Predictions of a model fitted to DFT for real and hypothetical materials.

ML-r²SCAN with HSE06 band edges gives Ba replacing Ho in Li3HoP2 (No. 164) (at the defect's most favorable μ limit) (remark: further charges may be stable) a defect formation energy at mid-gap of 1.2 eV.
an ML model of the study of a defect (r²SCAN+rVV10, against HSE06's band edges) predicts that interstitial H in NaGaBr4 (No. 62) (remark: further charges may be stable) has a formation energy of the defect with the Fermi level at mid-gap, under growth conditions that favour it of 1.9 eV.
ML-r²SCAN with HSE06 band edges gives N replacing Te in NdAgTe2 (No. 19) (at the defect's most favorable μ limit) (remark: further charges may be stable) a defect formation energy at mid-gap of 2.2 eV.
ML-r²SCAN with HSE06 band edges predicts that a vacancy on the Cu sublattice in BaCuGe2P3 (No. 11) (at the defect's most favorable μ limit) (remark: further charges may be stable) has a defect formation energy at mid-gap of 0.5 eV.